Machine-learning estimates, not calculations

Within ML-hybrid DFT (HSE06), a Be–In defect pair (Be_{Si}–In_{Si}) in 4H-silicon carbide (remark: shallow levels aren't counted) is found to have a (2-/3-) thermodynamic transition level above the valence band edge of 1.82 eV.
Within surrogate hybrid DFT (HSE06), a P–Fe defect pair (P_{Hf}–Fe_{i}) in polar orthorhombic hafnium oxide [Pca21, No. 29] (remark: shallow levels aren't counted) is found to have a (+/-) thermodynamic transition level above the valence band edge of 4.11 eV.